Estimates, from a fitted model

ML-estimated elastic constant C44 [Na0.94Li0.06F] = 21.6 GPa
The ML-estimated elastic constant C44 of Mg0.98Fe0.02O2H2 is of order 25.2 GPa.
Just to confirm, the room-temperature ML-estimated C44 of Mn0.47La0.53 is 16.0 gigapascals.